Estimates, from a fitted model

Columns: ML-estimated volume per atom [Å³]; ML-estimated heat conductivity [W/(cm K)]; ML-estimated Young's modulus [GPa]; ML-estimated Debye temperature [K]; ML-estimated formation enthalpy [eV/at.]
AlCu(CN)4: 18.67, 0.045, 19.0, 220, 0.09
Ba3Rh(SiB)3: 21.5, 0.050, 87, 299, -0.51
GdY2BrO4: 16.97, 0.028, 111, 348, -3.65
Hg3PBrO4: 16.96, 0.011, 48.8, 181, -1.30
KCd6V7O24: 14.00, 0.021, 82, 349, -2.11
Sr4Eu4Mg3PtO15 (P63mc): 13.48, 0.027, 161, 404, -3.03
Ge6H3NClF5: 15.93, 0.015, 23.7, 212, -1.15
Li5Re24: 14.53, 0.40, 329, 346, -0.03